Rough figures, taken from calculations and perturbed at random

At the approximate HSE06 level, interstitial W with charge 0 in Si (Fd-3m) (diamond-cubic) (remark: At the highest saddle the closed shell isn't the lowest electronic state; If the spin changes on the way, to 2 unpaired electrons, the barrier in r2SCAN could be as low as 2.33 eV; If the spin changes on the way, to 2 unpaired electrons, the barrier in HSE06 could be as low as 2.27 eV; If the spin changes on the way, to 4 unpaired electrons, the barrier in r2SCAN in the smaller cell could be as low as 2.49 eV) shows a kinetic barrier to long-range diffusion (in all three dimensions) of 2.84 eV.
According to approximate r2SCAN, the 0 state of Pd interstitial in GeO2 (rutile) has a migration barrier (along [0 0 1]) of 0.48 eV.
At the approximate r2SCAN level, mobile interstitial Hf [+1] in GaAs (F-43m) (zinc-blende, unpaired electrons: 3) (remark: The search reached its limit of time before it had tried every likely hop, so a lower path is likelier than usual; If the spin changes on the way, to 1 unpaired electrons, the barrier in r2SCAN could be as low as 0.88 eV) shows a diffusion barrier (in all three dimensions) of 1.88 eV.